Machine-learning estimates, not calculations

When a B–Ni defect pair (B(Si)–Niᵢ) in 4H-CSi is calculated with ML-estimated DFT-HSE06, the E_bind ((B(Si)–Niᵢ)⁻ from B(Si)⁻ + Niᵢ⁰, positive if bound) is 0.74 eV.
When a Ti–Cu defect pair (Ti(Hf)–Cuᵢ) in ferroelectric orthorhombic HfO₂ is calculated with surrogate DFT-HSE06, the E_bind (Fermi energy at the conduction band edge, positive if bound) is -0.1 eV.
When a C–Zr defect pair (C(Ga)–Zr(Ga)) in gallium nitride (GaN) is calculated with ML-DFT-HSE06, the E_bind (Fermi energy at mid-gap, positive if bound) is 0.04 eV.
We ran ML-predicted DFT-r2SCAN on Mn migration by the interstitial mechanism in MgO (space group Fm-3m) (rock-salt, charge +3) and found that its migration barrier is 1 eV.
When C on B's site next to interstitial Li in h-BN (space group P63/mmc) is calculated with estimated DFT-HSE06, the E_bind ((C(B)–Liᵢ)⁰ from C(B)⁰ + Liᵢ⁰, positive if bound) is 1.91 eV.
We ran ML-predicted DFT-HSE06 on Va(Al)-mediated Sr(Al) diffusion in corundum Al₂O₃ (charge state -4) and found that its migration barrier is 2.63 eV.
When Ag interstitial migration in tetragonal O₂Zr (charge state +2) is calculated with ML-DFT-r2SCAN, the migration barrier is 1.87 eV.
We ran estimated DFT-HSE06 on a Ta–H defect pair (Ta(Y)–Hᵢ) in cubic O₃Y₂ (space group Ia-3) and found that its E_bind ((Ta(Y)–Hᵢ)⁰ from Ta(Y)⁺ + Hᵢ⁻, positive if bound) is 0.62 eV.
We ran ML-predicted DFT-HSE06 on a F–Se defect pair (F(As)–Se(As)) in gallium arsenide (GaAs) and found that its E_bind (neutral defects, positive if bound) is 0.48 eV.
When La on Ti's site next to Sn on Ti's site in anatase TiO2 (space group I41/amd) is calculated with ML-estimated DFT-HSE06 (remark: shallow levels aren't counted), the (+/0) charge transition level above the VBM is 0.93 eV.
We ran estimated DFT-HSE06 on a Cr–K defect pair (Crᵢ–Kᵢ) in cubic O₃Sc₂ and found that its E_bind ((Crᵢ–Kᵢ)³⁺ from Crᵢ²⁺ + Kᵢ⁺, positive if bound) is -0.31 eV.
We ran ML-DFT-HSE06 on a Cu–Li defect pair (Cuᵢ–Liᵢ) in hafnium zirconium oxide (HfZrO₄) (space group Pc) (an ordered alloy) and found that its E_bind (neutral defects, positive if bound) is 1.16 eV.